These calculated values have been blurred a little, so none is exact.

Here the binding energy of the complex for neutral defects (> 0 is attractive) for the (Ge_Y–O_i) defect complex in cubic Y2O3 is given by approximate hybrid DFT (HSE06) as 2.05 eV.
Within approximate hybrid DFT (HSE06), the binding energy of the complex for neutral defects (> 0 is attractive) for the (Zr_Hf–F_i) defect complex in baddeleyite-type HfO2 (remark: the host may rearrange around Zr_Hf–F_i(0); Zr_Hf–F_i can rearrange into a lower defect; the host may rearrange around F_i(0); F_i can rearrange into a lower defect) comes to about -0.55 eV.
For the (F_S–N_S) defect complex in molybdenite (MoS2) (P6_3/mmc, hexagonal), the binding energy of the complex for neutral defects (> 0 is attractive) expected from approximate hybrid DFT (HSE06) is about 1.05 eV.
The entry for the (Se_P–Zn_In) defect complex in cubic InP (F-43m, cubic) records the approximate hybrid DFT (HSE06) binding energy of the complex for neutral defects (> 0 is attractive) as 1.76 eV.
Using approximate hybrid DFT (HSE06), we find that the binding energy of the complex for neutral defects (> 0 is attractive) for the (Ge_Zr–Y_Zr) defect complex in monoclinic ZrO2 is about 0.8 eV.
The table lists the approximate hybrid DFT (HSE06) binding energy of the complex for neutral defects (> 0 is attractive) for the (Ge_Si–In_Si) defect complex in diamond cubic Si (remark: Ge_Si–In_Si(0) may not be converged) as -0.20 eV.
Q: What is the approximate hybrid DFT (HSE06) binding energy of the complex for neutral defects (> 0 is attractive) for Si on Ga's site next to a vacancy of O in β-Ga2O3 (C2/m)? A: about -0.7 eV.
The approximate hybrid DFT (HSE06) prediction for the binding energy of the complex for neutral defects (> 0 is attractive) of the (B_Si–In_Si) defect complex in Si-I is about 0.10 eV.
Applied to the (F_O–Nb_Ti) defect complex in tetragonal SrTiO3 (remark: sensitive to the host's soft mode; the perfect host can distort, which the reference lacks), approximate hybrid DFT (HSE06) gives the binding energy of the complex for neutral defects (> 0 is attractive) as about -0.54 eV.
Entry for the (C_O–Ti_Ga) defect complex in β-Ga2O3 (C2/m, monoclinic): approximate hybrid DFT (HSE06) binding energy of the complex for neutral defects (> 0 is attractive) = about 0.2 eV.
If you need the binding energy of the complex for neutral defects (> 0 is attractive) for the (Si_Hf–Ti_Hf) defect complex in monoclinic HfO2, approximate hybrid DFT (HSE06) gives about 0.20 eV.
The approximate hybrid DFT (HSE06) value of the binding energy of the complex for neutral defects (> 0 is attractive) for the (Cl_Se–N_Se) defect complex in zinc-blende ZnSe (F-43m, cubic) is 2.83 eV.
Going by approximate hybrid DFT (HSE06), the binding energy of the complex for neutral defects (> 0 is attractive) for Hf on Al's site next to interstitial O in alpha-Al2O3 (R-3c) should be about 3.42 eV.
The approximate hybrid DFT (HSE06) value of the binding energy of the complex for neutral defects (> 0 is attractive) for the (Li_Mg–Ti_Mg) defect complex in MgO (Fm-3m, cubic) is 5.1 eV.
With exchange and correlation described by approximate hybrid DFT (HSE06), the binding energy of the complex for neutral defects (> 0 is attractive) for the (Ge_La–Y_La) defect complex in hexagonal La2O3 (P-3m1, trigonal) is 0.39 eV.
The value we adopt for the approximate hybrid DFT (HSE06) binding energy of the complex for neutral defects (> 0 is attractive) of the (C_Ge–Sn_Ge) defect complex in α-Ge is 0.35 eV.
Result for the (Al_Hf–Ca_Hf) defect complex in monoclinic HfO2 (P2_1/c, monoclinic) (remark: the host may rearrange around Al_Hf–Ca_Hf(0); the host may rearrange around Ca_Hf(0)), approximate hybrid DFT (HSE06) level, binding energy of the complex for neutral defects (> 0 is attractive): about 1.3 eV.
Estimated binding energy of the complex for neutral defects (> 0 is attractive) for the (Al_Ga–V_Ga) defect complex in alpha-GaN (approximate hybrid DFT (HSE06)): -0.09 eV.
